crystal  symmetry  method  remark  estimated band gap [eV]
PdPtSc  Pnma  ML-DFT-HSE06  -  0.00
Hg2PO3F (mercury(I) monofluorophosphate)  Ibam  an ML model of an optimally tuned hybrid with spin-orbit coupling  -  3.59
Tb2NAs  P63/mmc  ML-DFT-HSE06  4f levels left out  0.00
GeS2 (germanium disulfide)  P21/c  ML-DFT-HSE06  -  3.52
C15H14FBrO2  C2  ML-DFT-HSE06  -  4.43
ZnAl3GeN5  Cm  ML-HSEsol  -  3.88
Ca7MgSc21Sb3S36  P4/mmm  ML-DFT-HSE06  -  0.08
TaV3SiTeO15  Pm  ML-DFT-HSE06  -  3.50
K7Sc8SbSe9S9  C2/m  ML-DFT-HSE06  -  1.08
Fe2PdF6  P42/mnm  ML-DFT-HSE06  -  2.01
Ca15OsO16  P4/mmm  ML-DFT-HSE06  -  3.05
Ta7TiC8  P-6m2  ML-DFT-HSE06  -  0.00
Ca4SnMo3O10  P21/c  ML-DFT-HSE06  -  2.05
MgIn3Cu3Sb2Se9  P-1  ML-GW (G0W0 from r2SCAN)  -  0.94
AuRe3Se4  P-1  ML-HSE06 with spin-orbit coupling  -  1.07
TiSi4PbO10  R-3  ML-DFT-HSE06  -  3.07
Sr3Hf2S7  Cmc21  ML-DD-RSH-CAM with spin-orbit coupling  -  2.64
WCo3N4  I-42m  ML-DFT-HSE06  -  1.28
ZnInSe2Cl  I-4  ML-DFT-HSE06  -  2.51
Y3AlS6  P21/c  ML-DFT-HSE06  -  2.86
BaLi4CaGe2  P-6m2  ML-DFT-HSE06  -  0.04
Pd2AuBr11  Ibam  ML-DFT-HSE06  -  1.14
AlF3 (aluminum fluoride)  P3121  ML-DD-r2SCANH  -  11.21
GaSiTe  P63mc  ML-G0W0 with spin-orbit coupling  -  1.26
GdSn2TaV8O28  P21  ML-DFT-HSE06  -  4.16
CsK5RbZr2Cd2Ga9  Pm  ML-DFT-HSE06  -  0.51
RbAsO3  C2/m  ML-DFT-HSE06  -  4.88
CsCN7  P212121  ML-DD-r2SCANH  -  7.05
CaZr5TiTaCo7Sb8  R3m  ML-DFT-HSE06  -  0.93
Rb2PtTe2  Ibam  ML-DFT-HSE06  -  1.67
GeTeSe4  R-3m  ML-DFT-HSE06  -  0.00